Estimates from a network trained on simulations for real and hypothetical materials:

C13H13F2IBr2 in P-1 by ML-r2SCAN+rVV10 → CBM effective mass 4.7 mₑ
ZrTe3(001)/Ta5B6(111) stack by ML-r2SCAN+rVV10 (remark: this method failed a lab check) → work of separation (WoS) 1.32 J/m²
CsRbGa2H8 in P-3m1 by ML-r2SCAN meta-GGA → predicted energy gap 5.31 eV
amorphous SiO2/HfO2 gate stack with 75% Ag–25% Al oxide dipole layer by ML-r2SCAN meta-GGA (remark: a learned potential made the glass; this method failed a lab check; the HfO2 is largely crystalline) → threshold-voltage change (ΔVTH) -0.799 V
AgAlSe2(101)/CdO(100) heterointerface by ML-r2SCAN+rVV10 with HSE06 band edges → valence band offset ΔEv (positive if lower in CdO) 0.93 eV
Rb8Zn11GeS16 in C2, point defect Ag_Zn by ML-DD-RSH-CAM (remark: further charges may be stable) → (1-/0) thermodynamic transition level above the valence band edge 1.45 eV
non-crystalline Al2O3-HfO2-TiO2-ZrO2 (molar ratio 21.2:36.4:25.5:17) by ML-r2SCAN+rVV10 (remark: a learned potential made the glass) → ρ 5.87 g cm⁻³
Cr3SbSe in P21/m by ML-r2SCAN+rVV10 → predicted energy gap 0.00 eV
interface of In0.3125Al0.1875Ga0.5Sb with InGaSb (In fraction 0.0625) on GaSb(001) by ML-HSE06 with spin–orbit coupling (remark: this method failed a lab check) → conduction band offset ΔEc (positive if lower in In0.3125Al0.1875Ga0.5Sb) -0.17 eV
GaTe in C2/m, I on Te's site, in the growth that favours it most by ML-r2SCAN+rVV10 with HSE06 band edges (remark: further charges may be stable) → defect formation enthalpy with the Fermi energy at midgap 1.12 eV
Gd4GeO8 in Pnma by ML-HSE06 hybrid DFT → predicted energy gap 4.82 eV
RbGaRaO3 in C2/c by ML-r2SCAN meta-GGA → predicted energy gap 3.34 eV
Zn3Ge11S14F22 in R-3 by ML-HSE06 with spin-orbit coupling where it matters → CBM effective mass 0.66 mₑ
amorphous Si88Ta12 oxynitride with 30% N by ML-r2SCAN+rVV10 (remark: a learned potential made the glass) → modulus of elasticity 112 GPa
CdInAgPt in R3m by ML-r2SCAN+rVV10 → E_form -0.26 eV atom⁻¹
Nb5Mn (001) surface in P4/mmm by ML-r2SCAN meta-GGA → work function 3.83 eV
K2S(111)/SiC(110) [F-43m] stack by ML-r2SCAN+rVV10 (remark: this method failed a lab check) → work of separation (WoS) 0.45 J/m²
La4Ti2Cu5As5 in P4/mbm by ML-r2SCAN meta-GGA → shear modulus G 51 GPa
non-crystalline ZnO-Al2O3 (molar ratio 75.8:24.2) by ML-r2SCAN+rVV10 (remark: a learned potential made the glass) → ρ 4.41 g cm⁻³
Ga3Rh5O12 in C2/c, point defect Mn_O by ML-HSE06 hybrid DFT (remark: further charges may be stable) → (0/1+) thermodynamic transition level above the valence band edge 0.87 eV
Sr2Mg3S9 in Cc by ML-HSE06, on the structure from r2SCAN+U → electronic contribution to the relative permittivity at the HSE06 level 4.68
LaGa2SbO6 in P-31m by ML-r2SCAN meta-GGA → mh* 2.48 mₑ
LaCu3Se3 in P-31m, calculated at 300 K by ML-r2SCAN meta-GGA → isotopically pure κph 1.11 W/(m K)
interface of SrSn0.25Ti0.75O3 with K0.5Ag0.5TaO3 on PrScO3(001) by an ML model of a dielectric-dependent hybrid with spin–orbit coupling (remark: this method failed a lab check) → conduction band offset ΔEc (positive if lower in SrSn0.25Ti0.75O3) 0.01 eV